# Properties predicted by machine learning for possibly hypothetical materials (not first-principles results)

ML-HSE06 run on KNi(SiO3)F (P-6c2, no. 188) finished: estimated band gap = 5.65 eV
ML-GW (G0W0@r2SCAN) run on MnTiVSe2S2 (Cm, no. 8) finished: estimated band gap = 0.56 eV
ML-HSE06 run on La5Gd6In5O24 (lanthanum gadolinium indium oxide) (R3c, no. 161) finished: estimated band gap = 4.35 eV
ML-HSE06 run on SrGeZnSi2 (I-4m2, no. 119) finished: estimated band gap = 0.00 eV
ML-HSE06 run on Ta4Ni7Ir7Se2 (tantalum nickel iridium selenide) (Immm, no. 71) finished: estimated band gap = 0.00 eV
ML-PBE0 run on Sr17Ca9MnO27 (P3m1) finished: estimated band gap = 4.74 eV
ML-HSE06 run on C17H14S (P-1, no. 2) finished: estimated band gap = 3.14 eV
ML-DD-r2SCANH with spin-orbit coupling run on SnSc2Se4 (Pnma) finished: estimated band gap = 1.67 eV
ML-HSE06 run on Cu3Zn2O5 (copper zinc oxide) (P-4m2, no. 115) finished: estimated band gap = 2.45 eV
ML-HSE06 run on K3Rb3Mn6Sb2As4 (Cmme) finished: estimated band gap = 1.07 eV
ML-HSE06 run on AgZnAlO3 (P21) finished: estimated band gap = 2.36 eV
ML-HSE06 run on Mg4CuAg3Sb4 (I-4c2) finished: estimated band gap = 0.07 eV
ML-G0W0 with spin-orbit coupling run on ordered Ta2Ti4Zn2.5Cd2.5O18 (R-3, no. 148) finished: estimated band gap = 4.60 eV
ML-HSE06 run on Cs3YO3 (cesium yttrium oxide) (P21/c, no. 14) finished: estimated band gap = 3.76 eV
ML-HSE06 run on Sc2Pd2Ge (scandium palladium germanide) (Fdd2, no. 43) finished: estimated band gap = 0.00 eV
an ML model of an optimally tuned hybrid with spin-orbit coupling run on palladium(IV) oxide (PdO2) (Pnnm, no. 58) finished: estimated band gap = 1.03 eV
ML-HSE06 with spin-orbit coupling run on AgRu(PO4)2 (C2/m) finished: estimated band gap = 1.32 eV
ML-HSE06 run on Ni5GaSe8 (nickel gallium selenide) (F-43m, no. 216) finished: estimated band gap = 0.00 eV
ML-HSE06 run on LuScAl2O6 (lutetium scandium aluminum oxide) (P21/m, no. 11) finished: estimated band gap = 6.80 eV
ML-HSE06 run on Al2SnO4 (aluminum tin oxide) (R-3m, no. 166) finished: estimated band gap = 3.37 eV
ML-G0W0 with spin-orbit coupling run on ordered Cs2In1.5Al0.5SiP4 (P21212, no. 18) finished: estimated band gap = 2.33 eV
ML-HSE06 run on Al23Ge6RuS48 (Pm, no. 6) finished: estimated band gap = 1.74 eV
ML-HSE06 run on Rb2TlInBr6 (rubidium thallium indium bromide) (P21/c, no. 14) finished: estimated band gap = 2.92 eV
ML-GW (G0W0@r2SCAN) run on FeAlN2 (iron aluminum nitride) (I-42d, no. 122) finished: estimated band gap = 2.03 eV